Compound, Symmetry, System, Functional, Remark, Result
MgMn₃NiO₈, P2₁, -, ML-GW (G₀W₀@r²SCAN), -, predicted energy gap 2.52 eV
La₂Zn₂O₅, Cmcm, -, ML-r²SCAN+U, -, formation energy from the elements -2.77 eV per atom
V2CrMn3, P4/mmm, -, ML-PBEsol, -, predicted energy gap 0.00 eV
Ca14Mn7BSe22, Ama2, -, ML-r2SCAN, -, m_e* 2.35 m₀
Hf₂TaGeAs₂O₁₃, P2₁/c, -, ML-PBE0, -, electronic contribution to the dielectric constant 3.54
2L-Sb₂Te₆I, -, -, ML-r²SCAN+rVV10, this method failed a lab check, reversible work of separation per unit interface area 0.335 J m-2
GaO2, Pnnm, -, ML-r²SCAN and HSE06, -, static relative permittivity 12.0
SbNbO₄, C2/c, -, ML-r2SCAN, -, m_e* 1.60 m₀
Cs₂CuF₄, P2₁/c, -, ML-HSE06, -, electronic contribution to the dielectric constant 2.25
LiAgP₂S₆(31-1) surface, C2/m, from the bulk band edges, ML-HSE06, -, ionization potential (IP) 6.45 eV
Sr₂ZrSe₂S₂, I4/mmm, -, ML-r²SCAN+rVV10, without LO-TO splitting, highest phonon wavenumber at q = 0 (without LO–TO splitting) 371 cm-1
Ca₄HfP₂Pd₁₃, C2/m, -, ML-r2SCAN, -, ħω_p 2.89 eV
cubic Ta(110)/monoclinic MnPS₃(001), -, -, ML-r²SCAN+rVV10 with HSE06 band edges, this method failed a lab check, electron barrier height 1.50 eV
amorphous Ge₀.₁As₀.₁₆Sb₀.₁₆Se₀.₅₈, -, -, an ML model of a learned potential, -, density ρ 4.54 g/cm³
monoclinic Ba₃As₁₄(011) deposited on orthorhombic GeF₂(100), -, -, ML-r²SCAN+rVV10, this method failed a lab check, work of separation (WoS) 0.24 J m-2
Rh9ZnGa2, P4/mmm, -, ML-r2SCAN, -, compression modulus 236 GPa